## orthorhombic AlTaO4(010) deposited on rhombohedral Al2O3(11-23)
ML-r²SCAN+rVV10 with HSE06 band edges results
valence offset (film less substrate): 0.02 eV